Estimates for ideal, clean interfaces

| formula | functional | remark | result |
|---|---|---|---|
| film of NdTe(100) [Fm-3m] on CaUO4(01-12) [R-3m] | ML-estimated r2SCAN+rVV10 | this method failed a lab check: work of separation | work of interfacial separation 1.34 J/m^2 |
| film of PrMg(110) [Pm-3m] on InS(010) [Pnnm] | ML-estimated r2SCAN+rVV10 | this method failed a lab check: work of separation | work of interfacial separation 2.26 J/m^2 |
| film of RuSi(110) [P213] on HgCdTe2(112) [P-4m2] [zincblende (110)] | ML-estimated r2SCAN+rVV10 | - | work of interfacial separation 1.52 J/m^2 |
| film of HfGe2(001) [Cmcm] on WO3(001) [P4/nmm] | ML-estimated r2SCAN+rVV10 | this method failed a lab check: work of separation | work of interfacial separation 0.98 J/m^2 |
| film of Pb2OClF(010) [Cmme] on CaS(100) [Fm-3m] | ML-estimated r2SCAN+rVV10 | - | work of interfacial separation 0.44 J/m^2 |
| film of PtGeSe(010) [Pca21] on ZrO2(110) [Fm-3m] | ML-estimated r2SCAN+rVV10 | - | work of interfacial separation 0.53 J/m^2 |
| film of MgI2(0001) [P-3m1] on SbI3(0001) [R-3] | ML-estimated r2SCAN+rVV10 | - | work of interfacial separation 0.2 J/m^2 |
| Pnnm CaCl2(100) on P42/mnm SnO2(110) | ML-estimated r2SCAN+rVV10 | - | work of interfacial separation 1.16 J/m^2 |
| film of V6Si5(110) [Ibam] on PdGe(011) [Pnma] | ML-estimated r2SCAN+rVV10 | - | work of interfacial separation 2.6 J/m^2 |
| P63/mmc TaS2(0001) on Fm-3m LaTe(100) | ML-estimated r2SCAN+rVV10 | - | work of interfacial separation 1.84 J/m^2 |
| film of NiS(02-21) [R3m] on KMgF3(100) [Pm-3m] | ML-estimated r2SCAN+rVV10 | this method failed a lab check: work of separation | work of interfacial separation 0.27 J/m^2 |
| C2/m NbTe2(10-1) on P63mc Ru7B3(10-10) | ML-estimated r2SCAN+rVV10 | - | work of interfacial separation 2.18 J/m^2 |
| I4/mcm Pt3Ge(101) on P4/mmm MnAl(201) | ML-estimated r2SCAN+rVV10 | - | work of interfacial separation 3.76 J/m^2 |
| film of PdCoO2(01-12) [R-3m] on CoAl(110) [Pm-3m] | ML-estimated r2SCAN+rVV10 | - | work of interfacial separation 2.88 J/m^2 |
| film of HoHg(100) [Pm-3m] on La2Si2O7(011) [P21/c] | ML-estimated r2SCAN+rVV10 | this method failed a lab check: work of separation | work of interfacial separation 2.06 J/m^2 |
| Pnma PtGe(011) on P63/mcm Nb5N6(10-10) | ML-estimated r2SCAN+rVV10 | - | work of interfacial separation 2.58 J/m^2 |
| film of ThRh3(110) [Pm-3m] on MnO2(110) [P42/mnm] | ML-estimated r2SCAN+rVV10 | this method failed a lab check: work of separation | work of interfacial separation 2.86 J/m^2 |
| film of FeP2(010) [Pnnm] on MgPdF6(0001) [R-3] | ML-estimated r2SCAN+rVV10 | - | work of interfacial separation 3.06 J/m^2 |
| film of Ba3SiO5(001) [I4/mcm] on Ag2BaSnSe4(001) [I222] | ML-estimated r2SCAN+rVV10 | - | work of interfacial separation 0.92 J/m^2 |
| CuAu(101) on Si3N4(10−10) (α-silicon nitride structure) | ML-estimated r2SCAN+rVV10 | this method failed its lab check | work of separation (WoS) 1.88 J/m^2 |
| P-3m1 Hf2N2S(0001) on R-3m B6As(0001) | ML-estimated r2SCAN+rVV10 | - | work of interfacial separation 2.59 J/m^2 |
| film of SnO2(100) [P42/mnm] on LiZnP(110) [F-43m] | ML-estimated r2SCAN+rVV10 | - | work of interfacial separation 1.37 J/m^2 |
| film of YCu5(10-10) [P6/mmm] on AgTaF6(001) [P42/mcm] | ML-estimated r2SCAN+rVV10 | this method failed a lab check: work of separation | work of interfacial separation 1.71 J/m^2 |
| P63/mmc CaIn2P2(0001) on Pnma SrGd2O4(001) | ML-estimated r2SCAN+rVV10 | - | work of interfacial separation 0.96 J/m^2 |
| P63/mmc Ti2AlN(0001) on P63/mmc ZrNi3(0001) | ML-estimated r2SCAN+rVV10 | - | work of interfacial separation 4.68 J/m^2 |
| film of V3Ge(110) [Pm-3n] on Cu2GeTe3(010) [Imm2] | ML-estimated r2SCAN+rVV10 | - | work of interfacial separation 3.36 J/m^2 |
| Pm-3m Sc3InN(110) on P2/c YTaO4(11-1) | ML-estimated r2SCAN+rVV10 | this method failed a lab check: work of separation | work of interfacial separation 1.71 J/m^2 |
| film of TiH2(101) [I4/mmm] on CdSiAs2(110) [I-42d] | ML-estimated r2SCAN+rVV10 | this method failed a lab check: work of separation | work of interfacial separation 1.18 J/m^2 |
| film of C(0001) [P63/mmc] on Zr5Al3C(0001) [P63/mcm] | ML-estimated r2SCAN+rVV10 | - | work of interfacial separation 1.09 J/m^2 |
| N-ended Ti3AlN(001)/TiN(001) interface | ML-estimated r2SCAN+rVV10 | this method has passed no lab check, and failed one on pairs that react | work of separation (WoS) 2.65 J/m^2 |
| film of AlF3(01-12) [R-3c] on HfO2(110) [Pca21] | ML-estimated r2SCAN+rVV10 | - | work of interfacial separation 1.15 J/m^2 |
| film of Zr(10-11) [P63/mmc] on TiO(20-1) [C2/m] | ML-estimated r2SCAN+rVV10 | - | work of interfacial separation 2.74 J/m^2 |